Surrogate-model predictions (not calculations)

trigonal InAl<sub>2</sub>F<sub>9</sub> (P321, No. 150) by ML-r²SCAN -> phonon free energy at 100 K 62.5 meV atom⁻¹
orthorhombic KNa<sub>2</sub>Sr<sub>4</sub>B<sub>3</sub>O<sub>11</sub> (Ama2, No. 40) by ML-r²SCAN -> phonon free energy at 100 K 72.2 meV atom⁻¹
hexagonal Na<sub>6</sub>CdTe<sub>4</sub> (P6<sub>3</sub>mc, No. 186) by ML-r²SCAN -> phonon free energy at 100 K 11.6 meV atom⁻¹
MoBe2O4 (P42/mbc) by ML-r²SCAN -> phonon free energy at 100 K 96.6 meV atom⁻¹
Mg2Cr12NiO30 (P-1) by ML-r2SCAN+U -> phonon free energy at 100 K 77.6 meV atom⁻¹
rhombohedral MgHgSi<sub>2</sub>O<sub>6</sub> (R3, No. 146) by ML-r2SCAN+U -> phonon free energy at 100 K 83.4 meV atom⁻¹
trigonal NiSnO<sub>4</sub> (P-3m1, No. 164) by ML-r2SCAN+U+rVV10 -> phonon free energy at 100 K 76.2 meV atom⁻¹
Cs2NaRuCl6 (P-3m1) by ML-r2SCAN+rVV10 -> phonon free energy at 100 K 20.9 meV atom⁻¹
tetragonal Ca<sub>2</sub>SiO<sub>3</sub>Cl<sub>2</sub> (I4/m, No. 87) by ML-r²SCAN -> phonon free energy at 100 K 60.9 meV atom⁻¹
tetragonal Ca<sub>4</sub>LaBiTe<sub>4</sub> (I4/m, No. 87) by ML-r2SCAN+rVV10 -> phonon free energy at 100 K 14.1 meV atom⁻¹
monoclinic Fe<sub>6</sub>NiRu<sub>2</sub>O<sub>12</sub> (C2/m, No. 12) by ML-r²SCAN -> phonon free energy at 100 K 64.8 meV atom⁻¹
monoclinic potassium sulphate (P2<sub>1</sub>/m, No. 11) by ML-r²SCAN -> phonon free energy at 100 K 71.8 meV atom⁻¹
cubic IrIn<sub>2</sub> (Fm-3m, No. 225) by ML-r²SCAN -> phonon free energy at 100 K 14.3 meV atom⁻¹
tetragonal TiRu<sub>7</sub>Pt<sub>8</sub>O<sub>32</sub> (I4<sub>1</sub>md, No. 109) by ML-r²SCAN -> phonon free energy at 100 K 74.3 meV atom⁻¹
rhombohedral Cu<sub>2</sub>Cr<sub>3</sub>SbTe<sub>8</sub> (R-3m, No. 166) by ML-r²SCAN -> phonon free energy at 100 K 18.6 meV atom⁻¹
triclinic IrSiBa<sub>6</sub> (P-1, No. 2) by ML-r2SCAN+U -> phonon free energy at 100 K 0.5 meV atom⁻¹
cubic Rb<sub>2</sub>LiSbF<sub>6</sub> (Fm-3m, No. 225) by ML-r²SCAN -> phonon free energy at 100 K 29.5 meV atom⁻¹
cubic Ti<sub>4</sub>C<sub>3</sub>N (Pm-3m, No. 221) by ML-r²SCAN -> phonon free energy at 100 K 81.5 meV atom⁻¹
tetragonal BaAu<sub>2</sub>Si<sub>2</sub> (I4/mmm, No. 139) by ML-r²SCAN -> phonon free energy at 100 K 17.9 meV atom⁻¹
Ca2PtTiO6 (P21/c) by ML-r2SCAN+rVV10 -> phonon free energy at 100 K 64.6 meV atom⁻¹
hexagonal Sr<sub>2</sub>La<sub>3</sub>Pd (P6<sub>3</sub>/mmc, No. 194) by ML-r²SCAN -> phonon free energy at 100 K 2.8 meV atom⁻¹
cubic TiCoFeAl (F-43m, No. 216) by ML-r²SCAN -> phonon free energy at 100 K 51.1 meV atom⁻¹
PtMnF6 (R-3) by ML-r2SCAN+U -> phonon free energy at 100 K 50.7 meV atom⁻¹
hexagonal Sr<sub>3</sub>ScAl<sub>4</sub>IrO<sub>12</sub> (P6<sub>3</sub>/mmc, No. 194) by ML-r²SCAN -> phonon free energy at 100 K 72.2 meV atom⁻¹
orthorhombic VHfO<sub>4</sub> (Cmmm, No. 65) by ML-r2SCAN+U -> phonon free energy at 100 K 67.3 meV atom⁻¹
tetragonal Sc<sub>12</sub>MnIn<sub>2</sub>Bi<sub>3</sub> (I4<sub>1</sub>md, No. 109) by ML-r²SCAN -> phonon free energy at 100 K 22.7 meV atom⁻¹
monoclinic C<sub>3</sub>H<sub>4</sub>CsN<sub>7</sub>O (P2<sub>1</sub>, No. 4) by ML-r2SCAN+rVV10 -> phonon free energy at 100 K 171.3 meV atom⁻¹
CuCoS2 (P-4m2) by ML-r2SCAN+rVV10 -> phonon free energy at 100 K 38.7 meV atom⁻¹
HfSnSi2O7 (C2) by ML-r²SCAN -> phonon free energy at 100 K 79.1 meV atom⁻¹
monoclinic NbAl<sub>8</sub>CuGeO<sub>17</sub> (P2<sub>1</sub>, No. 4) by ML-r²SCAN -> phonon free energy at 100 K 84.5 meV atom⁻¹
NaTlNi(CN)4 (C2/c) by ML-r²SCAN -> phonon free energy at 100 K 85.4 meV atom⁻¹
ZrIr2 (Fd-3m) by ML-r²SCAN -> phonon free energy at 100 K 19.6 meV atom⁻¹